Learned estimates of DFT results (not calculations):

gold(111)/1L zirconium triselenide contact by ML-r²SCAN+rVV10 with HSE06 band edges (remark: this method failed a lab check) -> electron injection barrier 0.3 eV
tungsten(110)/1L α-In<sub>2</sub>Se<sub>3</sub> (octahedral indium down) contact by ML-r²SCAN+rVV10 with HSE06 band edges (remark: this method failed a lab check) -> electron injection barrier 0.2 eV
monolayer SnS on CoSi2(110) by ML-r²SCAN+rVV10 with HSE06 band edges (remark: this method failed a lab check) -> electron injection barrier 1.1 eV
monolayer α-In2Se3 (tetrahedral In down) on As(01-12) by ML-r²SCAN+rVV10 with HSE06 band edges (remark: this method failed a lab check) -> electron injection barrier 0.5 eV
platinum ditelluride/1L molybdenum disulfide contact by ML-r²SCAN+rVV10 with HSE06 band edges (remark: this method failed a lab check) -> electron injection barrier 0.4 eV
nickel disilicide (111)/1L hafnium diselenide contact by ML-r²SCAN+rVV10 with HSE06 band edges (remark: this method failed a lab check) -> electron injection barrier 0.3 eV
graphite/1L WSSe (S side down) contact by ML-r²SCAN+rVV10 with HSE06 band edges (remark: this method failed a lab check) -> electron injection barrier 0.5 eV
bismuth(0001)/1L indium monoselenide contact by ML-r²SCAN+rVV10 with HSE06 band edges (remark: this method failed a lab check) -> electron injection barrier 0.3 eV
palladium ditelluride/1L bismuth oxyiodide contact by ML-r²SCAN+rVV10 with HSE06 band edges (remark: this method failed a lab check) -> electron injection barrier -0.1 eV
monolayer Bi2Se3 on HfSiS by ML-r²SCAN+rVV10 with HSE06 band edges (remark: this method failed a lab check) -> electron injection barrier -0.6 eV
titanium carbide (100)/1L bismuth oxychloride contact by ML-r²SCAN+rVV10 with HSE06 band edges (remark: this method failed a lab check) -> electron injection barrier -0.1 eV
Td-WTe<sub>2</sub>/1L WSSe (Se side down) contact by ML-r²SCAN+rVV10 with HSE06 band edges (remark: this method failed a lab check) -> electron injection barrier 1.3 eV
monolayer ZrNCl on VN(100) by ML-r²SCAN+rVV10 with HSE06 band edges (remark: this method failed a lab check) -> electron injection barrier 0.1 eV
tungsten(110)/1L gallium selenide contact by ML-r²SCAN+rVV10 with HSE06 band edges (remark: this method failed a lab check) -> electron injection barrier 1.1 eV
Ta<sub>2</sub>Se/1L zirconium disulfide contact by ML-r²SCAN+rVV10 with HSE06 band edges (remark: this method failed a lab check) -> electron injection barrier 0.3 eV
tantalum carbide (100)/1L molybdenum disulfide contact by ML-r²SCAN+rVV10 with HSE06 band edges (remark: this method failed a lab check) -> electron injection barrier 0.2 eV
palladium(111)/1L molybdenum diselenide contact by ML-r²SCAN+rVV10 with HSE06 band edges (remark: this method failed a lab check) -> electron injection barrier 1.0 eV
gallium(010)/1L WSi<sub>2</sub>N<sub>4</sub> contact by ML-r²SCAN+rVV10 with HSE06 band edges (remark: this method failed a lab check) -> electron injection barrier 1.4 eV
titanium nitride (100)/1L WSSe (S side down) contact by ML-r²SCAN+rVV10 with HSE06 band edges (remark: this method failed a lab check) -> electron injection barrier 0.1 eV
monolayer MoSSe (S side down) on Ti2CCl2 by ML-r²SCAN+rVV10 with HSE06 band edges (remark: this method failed a lab check) -> electron injection barrier 0.4 eV
ruthenium(10-10)/1L arsenene contact by ML-r²SCAN+rVV10 with HSE06 band edges (remark: this method failed a lab check) -> electron injection barrier 1.0 eV
copper(111)/1L titanium trisulfide contact by ML-r²SCAN+rVV10 with HSE06 band edges (remark: this method failed a lab check) -> electron injection barrier 0.2 eV
zinc(10-10)/1L zirconium nitride chloride contact by ML-r²SCAN+rVV10 with HSE06 band edges (remark: this method failed a lab check) -> electron injection barrier 0.2 eV
monolayer MoTe2 on Ni(111) by ML-r²SCAN+rVV10 with HSE06 band edges (remark: this method failed a lab check) -> electron injection barrier 0.7 eV
indium(101)/1L molybdenum ditelluride contact by ML-r²SCAN+rVV10 with HSE06 band edges (remark: this method failed a lab check) -> electron injection barrier 0.4 eV
cobalt(10-10)/1L germanium selenide contact by ML-r²SCAN+rVV10 with HSE06 band edges (remark: this method failed a lab check) -> electron injection barrier 0.8 eV
monolayer WSSe (S side down) on TaN(110) by ML-r²SCAN+rVV10 with HSE06 band edges (remark: this method failed a lab check) -> electron injection barrier 0.5 eV
hafnium(0001)/1L tungsten diselenide contact by ML-r²SCAN+rVV10 with HSE06 band edges (remark: this method failed a lab check) -> electron injection barrier 0.7 eV
cobalt disilicide (110)/1L antimonene contact by ML-r²SCAN+rVV10 with HSE06 band edges (remark: this method failed a lab check) -> electron injection barrier 0.8 eV
monolayer SnSe2 on PtTe2 by ML-r²SCAN+rVV10 with HSE06 band edges (remark: this method failed a lab check) -> electron injection barrier 0.2 eV
Ti<sub>2</sub>CCl<sub>2</sub>/1L zirconium diselenide contact by ML-r²SCAN+rVV10 with HSE06 band edges (remark: this method failed a lab check) -> electron injection barrier 0.2 eV
cobalt(0001)/1L phosphorene contact by ML-r²SCAN+rVV10 with HSE06 band edges (remark: this method failed a lab check) -> electron injection barrier 0.6 eV